Task: estimate the ML-r²SCAN+rVV10 result for amorphous Sb33Sn21Te35Se11 (remark: a learned potential made the glass).
Answer: Young's modulus 25.4 GPa

Task: estimate the ML-r²SCAN+rVV10 result for amorphous Si55As17Ge10Se18 (remark: a learned potential made the glass).
Answer: Young's modulus 63 GPa

Task: estimate the ML-r²SCAN+rVV10 result for glassy In₄₁Sb₂₄Te₃₅ (remark: a learned potential made the glass).
Answer: Young's modulus 32.6 GPa

Q: What does ML-r²SCAN+rVV10 give for glassy Ge₀.₉Al₀.₁OxNy (N/(N+O) = 0.35) (remark: a learned potential made the glass)?
A: The Young's modulus is 90 GPa.

Task: estimate the ML-r²SCAN+rVV10 result for glassy C₀.₄₁H₀.₃Si₀.₂₉ (1.862 g/cc) (remark: a learned potential made the glass).
Answer: Young's modulus 108 GPa

Q: What does ML-r²SCAN+rVV10 give for glassy As₂₉Se₆₆Zn₅ (remark: a learned potential made the glass)?
A: The Young's modulus is 15.6 GPa.

Q: What does ML-r²SCAN+rVV10 give for glassy Sn₀.₄₉In₀.₃₂Al₀.₁₉O₁.₇₄₅ (remark: a learned potential made the glass)?
A: The Young's modulus is 126 GPa.

Task: estimate the ML-r2SCAN result for melt-quenched amorphous B₃₁Co₃₉Ir₂₄Si₆ (remark: a learned potential made the glass; the modulus is about 15% above a fully relaxed glass's).
Answer: Young's modulus 183 GPa

Q: What does ML-r²SCAN+rVV10 give for amorphous Ti86Zr14 oxide (remark: a learned potential made the glass)?
A: The Young's modulus is 127 GPa.

Q: What does ML-r²SCAN+rVV10 give for glassy Si₀.₆La₀.₄OxNy (N/(N+O) = 0.5) (remark: a learned potential made the glass)?
A: The Young's modulus is 107 GPa.

Q: What does ML-r2SCAN give for amorphous Ni71Bi24Zr5 (remark: a learned potential made the glass; the modulus is about 15% above a fully relaxed glass's)?
A: The Young's modulus is 66 GPa.

Task: estimate the ML-r²SCAN+rVV10 result for glassy Ta₀.₄Ba₀.₂₇La₀.₂₂Ge₀.₁₁O₁.₈₂ (remark: a learned potential made the glass).
Answer: Young's modulus 65 GPa

Q: What does ML-r²SCAN+rVV10 give for glassy Ti₀.₇₄Ca₀.₂₆O₁.₇₄ (remark: a learned potential made the glass)?
A: The Young's modulus is 106 GPa.

Q: What does ML-r²SCAN+rVV10 give for glassy Si₀.₈₁Al₀.₁₉OxNy (N/(N+O) = 0.68) (remark: a learned potential made the glass)?
A: The Young's modulus is 203 GPa.

Q: What does ML-r²SCAN+rVV10 give for amorphous Si97Sr3 oxide (remark: a learned potential made the glass)?
A: The Young's modulus is 68 GPa.

Task: estimate the ML-r²SCAN+rVV10 result for glassy Ga₈S₃₇Zr₅₅ (remark: a learned potential made the glass).
Answer: Young's modulus 113 GPa